Estimated by a model fitted to DFT

Crystal  Space group  Case  Theory  Result
Y3Al5O12  -  S atom at an interstitial site in the +2 charge state, garnet  ML-predicted r2SCAN  migration enthalpy 1.24 eV
rhombohedral LaAlO3  -  interstitially diffusing Sn carrying total charge 0  ML-predicted HSE06  diffusion barrier 0.98 eV
θ-Al2O3  -  Al-site Sr with an adjacent Al vacancy carrying total charge -4  surrogate HSE06  long-range migration barrier 3.04 eV
LiTaO3  R3c  Br atom at an interstitial site carrying total charge +1, rhombohedral  ML-r2SCAN  energy barrier for diffusion (excluding formation) 1.15 eV
InGaZnO4  P2/m  B interstitial in the +1 charge state, ordered crystalline  ML-estimated r2SCAN  migration barrier 1.36 eV
zinc-blende GaAs  -  Re atom at an interstitial site [+1]  surrogate r2SCAN  migration energy 1.23 eV
bixbyite Sc2O3  -  F_int^-1  ML-predicted HSE06  migration energy 1.73 eV
monoclinic HfO2  -  N(i)(+3)  ML-predicted r2SCAN  migration barrier 1.88 eV
ZrSiO4  I41/amd  +3 state of Ga_int, zircon-type  ML-estimated r2SCAN  kinetic barrier to long-range diffusion 0.36 eV
CaF2  Fm-3m  diffusing Cr interstitials in charge state 0, fluorite-type  estimated HSE06  rate-limiting migration barrier 1.06 eV
diamond-cubic Si  Fd-3m  interstitial vanadium diffusion, charge state +1  estimated HSE06  migration barrier 1.14 eV
zinc-blende ZnTe  -  Ru_i(0)  estimated r2SCAN  activation energy for migration 0.85 eV
Ge  -  Ti(Ge) diffusing via V(Ge) in the -1 charge state, diamond-cubic  estimated r2SCAN  migration barrier 1.21 eV
ZrO2  P21/c  Si migration by the interstitial mechanism, monoclinic, charge -2  estimated r2SCAN  migration enthalpy 2.04 eV
BAs  F-43m  mobile interstitial Au, q = -1, zinc-blende  ML-estimated r2SCAN  rate-limiting migration barrier 1.22 eV
bixbyite Y2O3  -  Nb_Y–V_Y complex, q = -1  surrogate r2SCAN  migration barrier 3.34 eV